Surrogate-model predictions

We ran ML-estimated HSE06 on F on N's site next to Sc on B's site in BN (space group F-43m) and found that its E$_{bind}$ for $\mathrm{F_{N}}^{0}$ + $\mathrm{Sc_{B}}^{0}$ -> ($\mathrm{F_{N}}$-$\mathrm{Sc_{B}}$)$^{0}$ (energy released on pairing) is 1.93 eV. When a Ga self-interstitial complexed with a Ga self-interstitial in GaN (gallium nitride) is calculated with surrogate HSE06, the E$_{bind}$ for $\mathrm{Ga_{i}}^{+1}$ + $\mathrm{Ga_{i}}^{+1}$ + e⁻ -> ($\mathrm{Ga_{i}}$-$\mathrm{Ga_{i}}$)$^{+1}$ (energy released on pairing) is 1 eV. We ran ML-predicted HSE06 on Ge on La's site next to Zn on La's site in hexagonal La2O3 (space group P-3m1) and found that its E$_{bind}$ for $\mathrm{Ge_{La}}^{+1}$ + $\mathrm{Zn_{La}}^{+1}$ -> ($\mathrm{Ge_{La}}$-$\mathrm{Zn_{La}}$)$^{+2}$ (energy released on pairing) is 0.57 eV. When a B dopant on a Zr site complexed with a Ba dopant on a Zr site in monoclinic zirconia is calculated with ML-HSE06, the E$_{bind}$ for $\mathrm{B_{Zr}}^{0}$ + $\mathrm{Ba_{Zr}}^{0}$ -> ($\mathrm{B_{Zr}}$-$\mathrm{Ba_{Zr}}$)$^{0}$ (energy released on pairing) is 2.14 eV. When a La dopant on a Ti site complexed with a P dopant on an O site in anatase titanium dioxide (space group I4$_{1}$/amd) is calculated with ML-estimated HSE06, the E$_{bind}$ for neutral defects (energy released on pairing) is 2.04 eV. When a La dopant on a Sc site complexed with a Na interstitial in cubic scandium oxide (space group Ia$\bar{3}$) is calculated with surrogate HSE06, the E$_{bind}$ for neutral defects (energy released on pairing) is 0.15 eV. We ran ML-estimated HSE06 on Lu on Hf's site next to P on Hf's site in HfO2 (space group Pca21) and found that its E$_{bind}$ for $\mathrm{Lu_{Hf}}^{-1}$ + $\mathrm{P_{Hf}}^{-3}$ -> ($\mathrm{Lu_{Hf}}$-$\mathrm{P_{Hf}}$)$^{-4}$ (energy released on pairing) is -0.14 eV. When Ge on Si's site next to K on C's site in 4H-SiC (space group P63mc) is calculated with ML-HSE06, the E$_{bind}$ for $\mathrm{Ge_{Si}}^{0}$ + $\mathrm{K_{C}}^{-1}$ -> ($\mathrm{Ge_{Si}}$-$\mathrm{K_{C}}$)$^{-1}$ (energy released on pairing) is 0.38 eV. We ran surrogate HSE06 on Sn on a lattice site complexed with Te on a lattice site in cubic C (carbon) (space group Fd$\bar{3}$m) and found that its E$_{bind}$ for neutral defects (energy released on pairing) is -1.21 eV. We ran estimated HSE06 on Li on Al's site next to Sr on Al's site in theta-Al2O3 (space group C2/m) and found that its E$_{bind}$ for $\mathrm{Li_{Al}}^{0}$ + $\mathrm{Sr_{Al}}^{+1}$ -> ($\mathrm{Li_{Al}}$-$\mathrm{Sr_{Al}}$)$^{+1}$ (energy released on pairing) is 1.93 eV. When an In dopant on a Sn site complexed with a Na dopant on a Sn site in α-tin monoxide is calculated with surrogate HSE06, the E$_{bind}$ for $\mathrm{In_{Sn}}^{-1}$ + $\mathrm{Na_{Sn}}^{-1}$ + h⁺ -> ($\mathrm{In_{Sn}}$-$\mathrm{Na_{Sn}}$)$^{-1}$ (energy released on pairing) is 0.03 eV. We ran ML-HSE06 on a Cd dopant on an Y site complexed with an Y-site vacancy in cubic yttrium oxide (space group Ia$\bar{3}$) and found that its E$_{bind}$ for $\mathrm{Cd_{Y}}^{-1}$ + $\mathrm{V_{Y}}^{0}$ -> ($\mathrm{Cd_{Y}}$-$\mathrm{V_{Y}}$)$^{-1}$ (energy released on pairing) is 0.64 eV.